Surrogate-model predictions

Al(001) on top of rutile-type SnO2(110) | ML-r2SCAN+rVV10 (remark: this method failed a lab check: a work of adhesion's change between two substrates) | W_sep 2 J m⁻²
LuTaO4(010) on a MgAl2Se4(0001) substrate | ML-r2SCAN+rVV10 | W_sep 0.3 J m⁻²
Fm-3m Au(110) on P21/c Bi2O3(10-1) | ML-r2SCAN+rVV10 (remark: this method failed a lab check: work of separation) | W_sep 0.6 J m⁻²
Cd(10-11) on a Ti5Te4(110) substrate | ML-r2SCAN+rVV10 | W_sep 0.8 J m⁻²